ML estimates for materials that may not exist (not calculations):

Sb(0001) on LaOCl(001) (matlockite structure) by ML-r2SCAN+rVV10 with HSE06 band edges -> Schottky barrier height for electrons 2.00 eV
Ru (10-10) contact to single-layer MoS2 by ML-r2SCAN+rVV10 -> unrelaxed work of separation W_sep 1.84 J/m^2
BaIn2Se4 (Fddd), Fe on In's site by ML-hybrid DFT (HSE06) (remark: further charges may be stable) -> acceptor level (-/0) above Ev 1.49 eV
VRh2Ir (P4/mmm, no. 123) by ML-DFT (r2SCAN) -> shear elastic modulus 191 GPa
film of HoTl (110) [Pm-3m] on AlGaAs2 (100) [P-4m2] [zincblende (110)] by ML-r2SCAN+rVV10 with HSE06 band edges (remark: this method failed a lab check; 4f levels left out) -> Schottky barrier height for electrons 0.77 eV
Y2Ge3 (C2/c, no. 15) by ML-DFT (r2SCAN) -> predicted VBM–CBM gap 0.00 eV
MgFeCuAs2 (P3m1, no. 156) by ML-DFT (r2SCAN) -> heat of formation -0.23 eV per atom
La3Bi5O12 (I-43m, no. 217) by ML-r2SCAN+U -> shear elastic modulus 34.6 GPa
(10-14)-oriented Pd2RhAl3 surface (R-3m, no. 166) by ML-DFT (r2SCAN) -> surface energy per unit area 1.66 J/m^2
MnTaO4 (P-1, no. 2), neutral O vacancy, at the O-rich extreme by ML-DFT (r2SCAN) -> E_form 3.77 eV
LiTi4V3N8 (R-3m), (0001) surface by ML-DFT (r2SCAN) -> E_vac − EF 2.37 eV
α-W, isolated Pd solute atom by ML-DFT (r2SCAN) -> dissolution energy from the elemental solute 1.48 eV
(112)-oriented Sc4MoN4 surface (P4/nmm, no. 129) by ML-DFT (LDA) -> E_vac − EF 3.09 eV
(001)-oriented Be4PaN4 surface (P4/nbm, no. 125) by ML-DFT (r2SCAN) -> surface energy per unit area 1.39 J/m^2
In0.625Ga0.375As0.5625P0.4375/Al0.5Ga0.5As0.4375Sb0.5625 heterojunction, pseudomorphic on Al0.4375Ga0.5625As(110) by ML-HSE06 + SOC (remark: this method failed a lab check) -> VBM of the first layer relative to the second layer -0.51 eV
IrAsS (Pca2_1, no. 29) by ML-hybrid DFT (HSE06) -> predicted VBM–CBM gap 2.29 eV
BaAlGeH (P3m1, no. 156) by ML-hybrid DFT (HSE06) -> predicted VBM–CBM gap 1.19 eV
(11-1)-oriented ZnTe2O5 surface (C2/c, no. 15), from the bulk band edges by ML-DFT (r2SCAN) -> IP 5.93 eV
La2Y2Sc3Fe3 (P-3m1) by ML-DFT (r2SCAN) -> predicted VBM–CBM gap 0.00 eV
(11-20)-oriented CuAu4 surface (R-3m, no. 166) by ML-DFT (r2SCAN) -> surface energy per unit area 0.99 J/m^2
Bi2CuAg3 (Fmmm, no. 69) by ML-DFT (r2SCAN) -> plasma frequency ωp 5.72 eV
Rb4Li6GaFeO8 (P1, no. 1) by ML-hybrid DFT (HSE06) -> predicted VBM–CBM gap 4.45 eV
interface between PdTe and 4H-SiC (0001) by ML-r2SCAN with HSE06 band edges (remark: this method failed a lab check) -> Schottky barrier height for electrons 1.23 eV
YSc3O6 (P2_1/m, no. 11), substitutional Mn impurity at the Y site by ML-DD-RSH-CAM (remark: further charges may be stable) -> donor level (0/+) above Ev 1.44 eV
wurtz-kesterite Cu2ZnSiS4, substitutional Co impurity at the Zn site by ML-hybrid DFT (HSE06) (remark: further charges may be stable) -> acceptor level (-/0) above Ev 2.10 eV
CaSnO3/SrxCa1−xHfO3 (x = 0.5) heterojunction, pseudomorphic on LaGaO3(001) by an ML model of a dielectric-dependent hybrid + SOC (remark: this method failed a lab check) -> VBM of the first layer relative to the second layer -0.41 eV
Nb4Fe27Ni9Sb2P6 (P4/mmm, no. 123) by ML-hybrid DFT (HSE06) -> predicted VBM–CBM gap 0.00 eV
BaSb3 (P4/mmm, no. 123) by ML-r2SCAN+rVV10 -> predicted VBM–CBM gap 0.00 eV
(10-13)-oriented MoAs2 surface (P6_222, no. 180) by ML-DFT (r2SCAN) -> surface energy per unit area 1.04 J/m^2
KMgH3 (Pnma, no. 62), Mg_K–K_Mg double antisite, charge: 0 by ML-DFT (r2SCAN) -> E_f (close antisite pair) 2.66 eV
ZrSiSeS3 (Cmc21), at 300 K by ML-r2SCAN+rVV10 -> isotopically pure lattice thermal conductivity 10.5 W/m·K
C7H8CuIN2O2 (P-1, no. 2) by ML-r2SCAN+rVV10 -> CBM effective mass 5.8 m_e